Surrogate-model predictions

Within ML-estimated HSE06, a nearest-neighbor pair of a Co atom at an interstitial site and an O_N substitution in wurtzite GaN is found to have a binding energy for E_F pinned at mid-gap of -0.56 eV.
Within ML-predicted HSE06, Zr migration by the vacancy mechanism in CdTe (F-43m) (zinc-blende, on Cd's site, paired with a vacancy of Cd, charge 0) is found to have a long-range migration barrier of 1.65 eV.